Machine-learning estimates for materials that may not exist (not first-principles results).

ML-r2SCAN meta-GGA gives crystalline HfMoN2 on amorphous SiO2 (remark: a learned potential made the glass) an unrelaxed work of separation of 1.38 J/m^2.

ML-HSE06 hybrid DFT gives the (11-20) surface plane of CuAuGa₂O₄ (P-6m2) (from the bulk band edges) an ionization energy of 5.11 eV.

ML-r2SCAN meta-GGA predicts that amorphous Si83Ti11Al6 oxide (remark: a learned potential made the glass) has a predicted bandgap with tail states of 3.62 eV.

ML-r2SCAN meta-GGA gives a single rhodium impurity atom in palladium an enthalpy of dissolution of the solute from its elemental form of 0.22 eV.